Surrogate-model predictions

The 1NN complex of Be substituting for Hf with the S-on-O substitution in monoclinic HfO2 (P21/c) was studied in ML-estimated HSE06, where its energy released by the reaction Be_Hf(0) + S_O(+6) → Be_Hf–S_O(+6) equals 4.98 eV.